| Crystal | Space group | Functional | Remark | Estimated electronic band gap [eV] |
|---|---|---|---|---|
| In2YGeS3 | P-3m1 | ML-HSE06+D3 | - | 0.21 |
| AgHg2AlTe4 | Pmn21 | ML-HSE06+D3 | - | 1.06 |
| Cu9Ni2AgF16 | Cm | ML-DFT-HSE06 | - | 0.12 |
| Sr2LaGaO5 | Cmc21 | ML-DFT-HSE06 | - | 4.64 |
| LaYMgGe2 | Cmmm | ML-DFT-HSE06 | - | 0.00 |
| Sr2MgAs2 | Cmc21 | ML-HSEsol | - | 1.78 |
| Co5MnS8 | F-43m | ML-DFT-HSE06 | - | 1.14 |
| Ra2H2O | Ibam | ML-HSEsol | - | 3.17 |
| Ag2ZnSiSe4 | I-42m | ML-DFT-HSE06 | - | 1.41 |
| SrCaSnN2 | P-1 | ML-DFT-HSE06 | - | 0.92 |
| Ca6TiSn3S5 | R-3m | ML-DFT-HSE06 | - | 0.00 |
| Cs4Pu4ZrTiS12 | P-1 | an ML model of an optimally tuned hybrid with spin-orbit coupling | - | 1.63 |
| Cs2RbGe3Sb3Te9 | C2/c | ML-G0W0 with spin-orbit coupling | - | 1.30 |
| Ni8Co3N8 | C2/m | ML-DFT-HSE06 | - | 0.00 |
| Bi2WO6 | Aea2 | an ML model of an optimally tuned hybrid with spin-orbit coupling | - | 3.51 |
| InAsTe3 | R3m | ML-DFT-HSE06 | - | 0.34 |
| Li9Ga2N5 | P-1 | ML-G0W0 with spin-orbit coupling | - | 3.72 |
| Rb2YNpS4 | P2/m | ML-DFT-HSE06 | - | 1.58 |
| AgCr4Pb(CO)20(C2HNF2)3(CN)F2 | P1 | ML-DFT-HSE06 | - | 2.68 |
| BaSr2CaSe2F4 | C2/c | ML-DD-r2SCANH | - | 4.73 |
| HfHAsO4·H2O | P21 | ML-DFT-HSE06 | - | 6.20 |
| Cs2SnI2F4 | I4/mmm | ML-DFT-HSE06 | - | 3.65 |
| Dy(IO3)3 | P212121 | ML-DFT-HSE06 | 4f levels left out | 4.97 |
| VMn5Si2 | R-3m | ML-DFT-HSE06 | - | 0.00 |